Surrogate-model predictions

film of yttrium dihydride (110) on titanium(0001)
functional: surrogate r2SCAN+rVV10
work of separation: 2.4 J/m^2

Pd(111) on Li2SiO3(100) (lithium metasilicate structure)
functional: surrogate r2SCAN+rVV10
remark: this method failed a lab check: a work of adhesion's change between two substrates
work of separation: 0.6 J/m^2

film of La2GeI2(0001) on aluminum antimonide (111)B
functional: surrogate r2SCAN+rVV10
work of separation: 0.2 J/m^2

film of tungsten disilicide (101) on barium bromide (001)
functional: surrogate r2SCAN+rVV10
remark: this method failed a lab check: work of separation
work of separation: 0.4 J/m^2

film of magnesium fluoride (110) on hexagonal silicon nitride (11-20)
functional: surrogate r2SCAN+rVV10
work of separation: 1.6 J/m^2

MnP-structured nickel monosilicide (210) covered by niobium(110)
functional: surrogate r2SCAN+rVV10
remark: this method has passed no lab check, and failed one on pairs that react
work of separation: 3.7 J/m^2

R-3m KDyS2(0001) on R-3m CdCN2(01-12)
functional: surrogate r2SCAN+rVV10
work of separation: 0.3 J/m^2

R-3m Ti8C5(01-12) on Pbcn FeAl3Si2(001)
functional: surrogate r2SCAN+rVV10
work of separation: 3.6 J/m^2

film of V6Si5(110) on CoGa3(100)
functional: surrogate r2SCAN+rVV10
work of separation: 2.9 J/m^2

film of Mo3B2(100) on Mo2GaC(10-10)
functional: surrogate r2SCAN+rVV10
work of separation: 3.7 J/m^2

R-3m NaInS2(10-11) on R-3m CdCl2(0001)
functional: surrogate r2SCAN+rVV10
work of separation: 0.2 J/m^2

film of PaAs2(001) on lead chlorofluoride (001)
functional: surrogate r2SCAN+rVV10
remark: this method failed a lab check: work of separation
work of separation: 1 J/m^2

film of palladium monosilicide (011) on TaNi2(112)
functional: surrogate r2SCAN+rVV10
work of separation: 4 J/m^2

film of LaMg2(100) on cubic gallium nitride (100)
functional: surrogate r2SCAN+rVV10
remark: this method failed a lab check: work of separation
work of separation: 4.3 J/m^2

Fd-3m LiGa(100) on P42/mnm IrO2(110)
functional: surrogate r2SCAN+rVV10
work of separation: 3.2 J/m^2

film of hexagonal cadmium sulfide (11-20) on indium phosphide (110)
functional: surrogate r2SCAN+rVV10
work of separation: 0.6 J/m^2